1. cubic MgAl2O4(110) covered by cubic YPt3(110): ML-r2SCAN+rVV10 with HSE06 band edges (remark: this method failed a lab check) Φ_Bn 3.63 eV
2. I41/amd YSi2(101) on Cmcm BaPdS2(110): ML-r2SCAN+rVV10 with HSE06 band edges (remark: this method failed a lab check) Φ_Bn 0.05 eV
3. Pm-3m Pd3Sn(111) on R-3m Sr3V2O8(0001): ML-r2SCAN+rVV10 with HSE06 band edges (remark: this method failed a lab check) Φ_Bn 2.32 eV
4. rhombohedral Ga2O3(0001) covered by hexagonal Nd(0001): ML-r2SCAN+rVV10 with HSE06 band edges (remark: this method failed a lab check; 4f levels left out) Φ_Bn 0.24 eV
5. tetragonal RbAlF4(001) covered by tetragonal VNi3(001): ML-r2SCAN+rVV10 with HSE06 band edges (remark: this method failed a lab check) Φ_Bn 5.51 eV
6. β-BaCu4S3(011) covered by fcc Cu(100), lattice match 2: ML-r2SCAN+rVV10 with HSE06 band edges (remark: this method failed a lab check) Φ_Bn 0.20 eV
7. orthorhombic BaCu2Se2(001) covered by cubic TiN(100): ML-r2SCAN+rVV10 with HSE06 band edges (remark: this method failed a lab check) Φ_Bn 0.67 eV
8. hexagonal TlInS2(0001) covered by cubic CoSi2(111): ML-r2SCAN+rVV10 with HSE06 band edges (remark: this method failed a lab check) Φ_Bn 0.58 eV
9. R-3m LiPb(11-20) on Pnma GeS(100): ML-r2SCAN+rVV10 with HSE06 band edges (remark: this method failed a lab check) Φ_Bn 0.61 eV
10. orthorhombic InPO4(001) covered by orthorhombic BaAg2(112): ML-r2SCAN+rVV10 with HSE06 band edges (remark: this method failed a lab check) Φ_Bn 1.26 eV
11. cubic BaZrO3(110) covered by orthorhombic AuSn4(010): ML-r2SCAN+rVV10 with HSE06 band edges (remark: this method failed a lab check) Φ_Bn 0.95 eV
12. tetragonal AlInP2(100) [zincblende (110)] covered by monoclinic ZrTe3(001): ML-r2SCAN+rVV10 with HSE06 band edges (remark: this method failed a lab check) Φ_Bn 1.55 eV
13. NaCl-type LiH(100) covered by hexagonal Tb(10-11), lattice match 2: ML-r2SCAN+rVV10 with HSE06 band edges (remark: this method failed a lab check; 4f levels left out) Φ_Bn 0.79 eV
14. orthorhombic GeSe(001) covered by cubic SrMg(110), lattice match 3: ML-r2SCAN+rVV10 with HSE06 band edges (remark: this method failed a lab check) Φ_Bn 0.67 eV
15. α-AlAsO4(01-12) covered by orthorhombic Co2Si(100): ML-r2SCAN+rVV10 with HSE06 band edges (remark: this method failed a lab check) Φ_Bn 1.84 eV
16. Fm-3m NiSi2(111) on I-42d CuPN2(110): ML-r2SCAN+rVV10 with HSE06 band edges (remark: this method failed a lab check) Φ_Bn 1.96 eV
17. rhombohedral InF3(01-12) covered by orthorhombic Pd2B(010), lattice match 2: ML-r2SCAN+rVV10 with HSE06 band edges (remark: this method failed a lab check) Φ_Bn 0.95 eV
18. Fm-3m Al(100) on Pnma AlO2H(100), fit 2: ML-r2SCAN+rVV10 with HSE06 band edges (remark: this method failed a lab check) Φ_Bn 3.61 eV
19. scheelite CaWO4(001) covered by fcc Au(100), lattice match 2: ML-r2SCAN+rVV10 with HSE06 band edges (remark: this method failed a lab check) Φ_Bn 1.56 eV
20. cubic BaO(100) covered by rutile IrO2(100): ML-r2SCAN+rVV10 with HSE06 band edges (remark: this method failed a lab check) Φ_Bn 2.54 eV
21. rhombohedral Ca2PI(0001) covered by cubic RuAl(110), lattice match 2: ML-r2SCAN+rVV10 with HSE06 band edges (remark: this method failed a lab check) Φ_Bn 1.03 eV
22. orthorhombic GeAsSe(001) covered by cubic FeNi3(111): ML-r2SCAN+rVV10 with HSE06 band edges (remark: this method failed a lab check) Φ_Bn 1.09 eV
23. tetragonal BaS3(001) covered by cubic HfW2(100): ML-r2SCAN+rVV10 with HSE06 band edges (remark: this method failed a lab check) Φ_Bn 0.64 eV
24. trigonal GaPO4(0001) covered by orthorhombic PtSi(101): ML-r2SCAN+rVV10 with HSE06 band edges (remark: this method failed a lab check) Φ_Bn 2.63 eV